To the reader: each result here is what a machine-learned model estimates the named functional would give, not a calculation or measurement. Some random noise has been added.

For the relaxed separation work of B-terminated NbB2(0001) covered first with 8.6e14 F atoms per square centimetre and then with Ru(0001) (remark: this method has passed no lab check, and failed one on pairs that react), ML-r2SCAN+rVV10 yields 0.8 J m-2.
When Ag(001) deposited over a sheet density of 7.7e14 F atoms per cm² on tetragonal zirconia-type ZrO2(001) (remark: not checked against measurements) is treated with ML-r2SCAN meta-GGA, the relaxed separation work (lower of the values for leaving the impurity on the film or on the substrate) is 1.2 J m-2.
Note that the ML-r2SCAN meta-GGA relaxed work of separation (cost per unit area of detaching the film, with the impurity on the more favourable face) for a film of Mg(0001) on MoB2(10-14) with 9.4e14 atoms/cm² of O at the interface (remark: not checked against measurements) is 0.82 J m-2.
Estimated film-substrate work of separation (including relaxation, with the impurity remaining on the surface where it is more stable) for baddeleyite-type ZrO2(-111) coated with Ir(111), with Zr at a dose of 6.8e14 cm^-2 at the boundary (remark: not checked against measurements) (ML-r2SCAN meta-GGA): about 2.1 J m-2.
This section concerns rock salt-type TaN(110) covered first with 1.2e15 atoms/cm² of B and then with Pb(001) (remark: not checked against measurements), whose work of separation after relaxation in ML-r2SCAN meta-GGA is 0.99 J m-2.
